Estimated by a model fitted to DFT

[surrogate r2SCAN+rVV10] Pm-3m RuAl(100) grown on Cmce Ga(111): ideal work of separation = 5.3 J/m²
[surrogate r2SCAN+rVV10] Pm-3m RuAl(100) grown on P2_13 PdGa(100): ideal work of separation = 4 J/m²
[surrogate r2SCAN+rVV10] Hf(0001) deposited on B-terminated YB2(0001) (aluminium diboride type) (remark: this method has passed no lab check, and failed one on pairs that react): ideal work of separation = 7.6 J/m²
[surrogate r2SCAN+rVV10] Pm-3m Ni3Si(100) grown on Fm-3m Co2FeAl(100): ideal work of separation = 4.4 J/m²
[surrogate r2SCAN+rVV10] Pm-3m SrTl(110) on Fd-3m Si(100) (remark: this method failed a lab check: work of separation): ideal work of separation = 2.2 J/m²
[surrogate r2SCAN+rVV10] P6_3/mmc La(0001) grown on P6_3/m Nb3S4(10-10): ideal work of separation = 2.1 J/m²
[surrogate r2SCAN+rVV10] Pm-3m TbMg(110) on P63mc CdSe(11-20) (remark: this method failed a lab check: work of separation): ideal work of separation = 1.5 J/m²
[surrogate r2SCAN+rVV10] Fm-3m Co2FeAl(110) grown on Pnnm FeAs2(010) (remark: this method failed a lab check: work of separation): ideal work of separation = 2.4 J/m²
[surrogate r2SCAN+rVV10] Fd-3m LiZn(100) grown on Fm-3m Ca(100): ideal work of separation = 1.2 J/m²
[surrogate r2SCAN+rVV10] P-3m1 CaMg2As2(10-11) grown on R-3m MgAl2Se4(0001): ideal work of separation = 0.2 J/m²
[surrogate r2SCAN+rVV10] Pm-3m LaPd3(111) on Imma MgB7(001) (remark: this method failed a lab check: work of separation): ideal work of separation = 3 J/m²
[surrogate r2SCAN+rVV10] Pm-3m HoTl(111) on P312 SrGeTeO6(0001) (remark: this method failed a lab check: work of separation): ideal work of separation = 2.5 J/m²
[surrogate r2SCAN+rVV10] Im-3m Fe(110) grown on Pmmn TaNi3(010): ideal work of separation = 4.6 J/m²
[surrogate r2SCAN+rVV10] P-3m1 SrMg2N2(0001) grown on P4_2/mnm GeO2(110): ideal work of separation = 1.6 J/m²
[surrogate r2SCAN+rVV10] Ta(110) deposited on N-terminated TaN(0001) (tungsten carbide structure) (remark: this method has passed no lab check, and failed one on pairs that react): ideal work of separation = 6.6 J/m²
[surrogate r2SCAN+rVV10] P6/mmm YB2(10-11) grown on P-3m1 Sc2C(10-10): ideal work of separation = 1.8 J/m²
[surrogate r2SCAN+rVV10] P63/mcm Zr5Si3(0001) on P-1 Bi4O7(010) (remark: this method failed a lab check: work of separation): ideal work of separation = 5.2 J/m²
[surrogate r2SCAN+rVV10] Fm-3m LaBi(100) grown on P4/nmm BaHfN2(001) (remark: this method failed a lab check: work of separation): ideal work of separation = 0.6 J/m²
[surrogate r2SCAN+rVV10] Ca(001) deposited on MoSi2(110) (molybdenum disilicide type) (remark: this method has passed no lab check, and failed one on pairs that react): ideal work of separation = 2 J/m²
[surrogate r2SCAN+rVV10] Fm-3m PbTe(100) grown on P2_1/c Ag2SiS3(001): ideal work of separation = 0.6 J/m²
[surrogate r2SCAN+rVV10] P-6m2 WC(10-10) grown on R3m NiS(02-21): ideal work of separation = 2.1 J/m²
[surrogate r2SCAN+rVV10] I-42m Cu2CdGeTe4(110) grown on R3m CsGeI3(11-20): ideal work of separation = 0.3 J/m²
[surrogate r2SCAN+rVV10] P6_3/mmc Cd(10-11) grown on R-3c Zr3O(10-11): ideal work of separation = 2.5 J/m²
[surrogate r2SCAN+rVV10] Pmmn Cu3Ge(001) grown on I4_1/a SrZnF4(101) (remark: this method failed a lab check: work of separation): ideal work of separation = 0.7 J/m²
[surrogate r2SCAN+rVV10] Fm-3m Au(111) grown on Cmc2_1 Bi2GeO5(100) (remark: this method failed a lab check: work of separation): ideal work of separation = 0.7 J/m²
[surrogate r2SCAN+rVV10] Fm-3m YH2(111) on 4H SiC(0001)B (remark: this method failed a lab check: work of separation): ideal work of separation = 3 J/m²
[surrogate r2SCAN+rVV10] Fm-3m Yb(100) grown on P6_3mc ZnS(0001)A [4H polytype] (remark: this method failed a lab check: work of separation): ideal work of separation = 1.7 J/m²
[surrogate r2SCAN+rVV10] P4_2/mnm SnO2(100) grown on Fm-3m RbBr(100): ideal work of separation = 0.4 J/m²
[surrogate r2SCAN+rVV10] P6_3/mmc Be(0001) grown on I-42d CuPN2(100) (remark: this method failed a lab check: work of separation): ideal work of separation = 2.5 J/m²
[surrogate r2SCAN+rVV10] Pnma NiGe(001) grown on P-3m1 ZrTe2(0001): ideal work of separation = 0.6 J/m²
[surrogate r2SCAN+rVV10] Cmcm HfSi2(010) grown on P-3m1 Ta2C(0001): ideal work of separation = 5.2 J/m²
[surrogate r2SCAN+rVV10] P63/mmc NiSb(0001) on P4/nmm PaAs2(001): ideal work of separation = 2.3 J/m²